crystal; space group; case; functional; remark; result
Sr-Rh-Ga compound Sr6RhGa; Amm2; -; ML-DFT (r2SCAN); -; ΔEf -0.2 eV per atom
Sr2PbO4; I4/mmm; -; ML-DFT (r2SCAN); without LO-TO splitting; maximum zone-center phonon frequency (no LO-TO splitting) 593 1/cm
ZnO2 (zinc peroxide); P-3m1; -; ML-r²SCAN+U+rVV10 and HSE06; -; static k value 9
lithium scandium rhodium antimonide LiScRhSb; F-43m; -; ML-DFT (r2SCAN); -; electron effective mass 1.4 m₀
amorphous In0.63Te0.32Sb0.05; -; -; ML-r²SCAN with HSE06's shift; "a learned potential made the glass; this method failed a lab check"; predicted Tauc gap energy ET 0.3 eV
K9Na6La10Y5S30; P-1; -; ML-hybrid DFT (HSE06); -; predicted E_gap 3.2 eV
C8HCsN4O2; P-1; -; ML-hybrid DFT (HSE06); -; predicted E_gap 2.4 eV
amorphous Si0.82Sr0.18Ox; -; -; ML-DFT (r2SCAN); a learned potential made the glass; formation energy per atom (ΔEf) -3.0 eV per atom
vanadium selenide V2Se; P4/nmm; -; ML-DFT (r2SCAN); -; ρ(300 K) 147 micro-ohm cm
Na4Sc3PuS8; R-3m; neutral S vacancy, S-rich; ML-r²SCAN+rVV10; -; formation energy E_f 4.7 eV
amorphous Ge38Ga12Se34S16; -; -; ML-r²SCAN+D3; a learned potential made the glass; formation energy per atom (ΔEf) -0.2 eV per atom
beryllium nickel oxide BeNi3O4; R3m; (0001)-oriented surface; ML-DFT (r2SCAN); -; E_vac − E_VBM 4.4 eV
ZnAl2S4; I-4; Al on Zn's site; ML-r²SCAN with HSE06 band edges; further charges may be stable; trap level Et − Ev (0/−) 3.8 eV
Mg12RuSe4S21; Cm; temp. 300 K; ML-DFT (r2SCAN); -; phonon thermal conductivity of the isotopically pure crystal 2.4 W/mK
cubic SrF2(111)/α-SeO2(100) stack; -; -; ML-r²SCAN+rVV10 with HSE06 band edges; -; valence band offset Ev(film) − Ev(substrate) -0.1 eV
YZrWAu3; P63mc; (10-10) surface; ML-DFT (r2SCAN); -; surface energy 1.5 J m⁻²
amorphous Y48Ta32Hf15Sr5 oxide; -; -; ML-r²SCAN with HSE06's shift; "a learned potential made the glass; this method failed a lab check"; predicted Tauc gap energy ET 5.1 eV
Ba0.5Pb0.5SnO3/SrSnO3 on BaSn0.5Ti0.5O3(001); -; -; an ML model of a dielectric-dependent hybrid+SOC; this method failed a lab check; conduction band offset Ec(second layer) − Ec(first layer) 0.5 eV
Nb3In/α-Ga2O3(0001) metal-semiconductor junction; -; -; ML-r²SCAN with HSE06 band edges; this method failed a lab check; n-type barrier height 0.6 eV
C2GaAlSi2; C2; (100)-oriented surface; ML-DFT (r2SCAN); -; surface energy 1.6 J m⁻²
MgCdSe2; Pna21; (120) surface; ML-DFT (r2SCAN); -; E_vac − E_VBM 6.3 eV
cesium platinum fluoride Cs2PtF4; P4/mmm; (100)-oriented surface; ML-r²SCAN+rVV10; -; surface energy 0.3 J m⁻²
Y-Ga-Fe-Sn compound Y2Ga9Fe8Sn3; I-42m; -; ML-DFT (r2SCAN); -; shear modulus 57 GPa
amorphous La0.6Al0.4O1.5 on InP; -; -; ML-r²SCAN with hybrid band edges; "a learned potential made the glass; this method failed a lab check"; conduction band offset (CBO, the insulator minus the semiconductor) 2.7 eV